Throughout this document, values are a machine-learned model's estimates of what the named functional would produce, not calculations or measurements. Some random noise has been added.

Applied to Rh (111) on SiO2 (111) (α-cristobalite structure) with 12.4 atoms/nm² of B where the two meet (remark: this method failed a lab check: a work of adhesion's change between two substrates), ML-predicted r²SCAN+rVV10 gives the relaxed work of separation (cost per unit area of detaching the film, with the impurity on the more favourable face) as about 1.65 J m-2.
Next is a layer of Cu (111) on a substrate of Zr-ended ZrB2 (0001) (aluminium diboride structure) with Cl at 2/3 monolayer coverage sandwiched between them (remark: not checked against measurements), where ML-predicted DFT-r2SCAN puts the relaxed separation work at 0.37 J m-2.
The relaxed work of separation obtained with ML-predicted r²SCAN+rVV10 for a layer of Au (111) on a substrate of AlF3 (11-20) (rhombohedral trifluoride structure) with 3.6e14 O atoms per square centimetre sandwiched between them (remark: this method failed a lab check: a work of adhesion's change between two substrates) is 0.4 J m-2.
We consider Al-ended Ti2AlC (0001) (211 MAX structure) covered first with H at an areal density of 11.4 nm^-2 and then with Ca (111) (remark: this method has passed no lab check, and failed one on pairs that react), for which the ML-predicted r²SCAN+rVV10 film-substrate work of separation (including relaxation, with the impurity remaining on the surface where it is more stable) is 1.1 J m-2.
According to ML-predicted r²SCAN+rVV10, the relaxed work of separation (impurity left on the energetically preferred surface) for Mg (0001) on TiB (101) (FeB structure) with P impurities at 1.2e15 cm⁻² trapped beneath the film (remark: this method has passed no lab check, and failed one on pairs that react) equals 1.56 J m-2.
Next is CuPd (110) in contact with La2SiO5 (-101) (X1 oxyorthosilicate structure) across an interface containing 1.2e15 atoms/cm² of Cl (remark: this method failed a lab check: a work of adhesion's change between two substrates), where ML-predicted r²SCAN+rVV10 puts the separation energy per unit area (after relaxation, impurity kept on the side that minimizes the energy) at 1.06 J m-2.
